# Machine-learning estimates for materials that may not exist (not first-principles results)

formula, space group, method, remark, result
YRh₂ on AlGaN₂(0001̄), -, ML-r2SCAN with HSE06 band edges, this method failed a lab check, hole barrier 2.59 eV
InMgNiPt, F4̄3m, ML-r2SCAN, -, states at the Fermi level 0.490 per eV per atom
C₄H₁₈B₁₂, C2/c, ML-HSE06, -, predicted band gap with spin-orbit coupling 5.49 eV
ordered Hf₀.₅Ti₀.₅Rh₂Zn, P4/mmm, ML-r2SCAN, -, unscreened plasma energy of free electrons 2.64 eV
Ag₂BaCaCu₇, I4/mmm, ML-r2SCAN, -, transverse sound speed 1.85 km/s
C₁₆H₂₆Gd₂N₄O₁₂, Cmc2₁, ML-r2SCAN+rVV10, -, hole density of states mass 6.8 m_e
Cu2Sn, P4/nmm, ML-r2SCAN, -, permittivity at 633 nm (ε1) -12.2
Au₂GeSr, Cmcm, ML-r2SCAN, -, resistivity times mean free path along best axis 17.6 ×10⁻¹⁶ Ω m²